Read every value below as a machine-learned estimate of what the stated method would give, not as a calculation or measurement. Some random noise has been added.

In this work, the pair binding energy (energy of the isolated neutral defects minus that of the neutral pair) for a single Re atom replacing Cu immediately neighbouring Bi substituting for O in cuprite Cu2O at the surrogate HSE06 level is 1.1 eV.
Note on the Na-on-Ga substitution next to a single F interstitial in GaP: binding energy (separated minus paired, all defects neutral) with surrogate HSE06 is about 2.0 eV.
Turning to the Li interstitial in the first coordination shell of the Al-on-Sn substitution in rutile SnO2 (remark: all defects neutral), the surrogate HSE06 pairwise binding energy amounts to about 3.2 eV.
This section concerns Sn on the Al sublattice and the La vacancy side by side in rhombohedral LaAlO3, whose binding energy (drop in energy from two distant neutral defects to one neutral pair) in surrogate HSE06 is about 4.0 eV.
